Rough figures, taken from calculations and perturbed at random.

For a system consisting of F on O's site next to F on O's site in theta-Al2O3 (C2/m), the approximate hybrid DFT (HSE06) association energy (neutral defects, positive means attraction) is about 1.6 eV.
Question: For the YSi/c-BN(110) interface (remark: this method failed its lab check), what is the Ec − EF at the interface in approximate r2SCAN with HSE06 band edges? Answer: 2.4 eV.
Approximate hybrid DFT (HSE06) puts the energy difference ΔE (P site in the bulk-like region of In0.5Al0.5P minus main interfacial site) for Te_P at the In0.5Al0.5P/In0.5Ga0.5P(001) interface (1.55 x 10^14 cm^-2) at 0.10 eV.
Based on approximate DFT (r2SCAN), the association energy (Al_B⁰ + B_N⁰ → (Al_B–B_N)⁰, positive means attraction) for Al on B's site next to B on N's site in h-BN (P63/mmc) is estimated at about 0.64 eV.
Based on approximate r2SCAN+rVV10, the unrelaxed work of adhesion for Ta2Se/1L MoSe2 is estimated at about 0.19 J m⁻².
